Output of a DFT surrogate for materials that may not exist (not simulated directly).

formula  space group  functional  ε(0)
C$_9$H$_{11}$NO$_6$S  #2  ML-PBEsol+U  4.35
ZnBe$_2$Se$_3$  #9  ML-r2SCAN  8.4
Be2Fe2OSe2F2  I4/mmm  ML-r²SCAN and HSE06  11.2
Sr4VGe4Pt3O20  C2/c  ML-r²SCAN+U and HSE06  10.8